Surrogate-model predictions for possibly hypothetical materials (not first-principles results)

1L MoSSe (S side down)/Rh(110) interface
functional: ML-r2SCAN+rVV10
W_ad (unrelaxed): 1.83 J/m²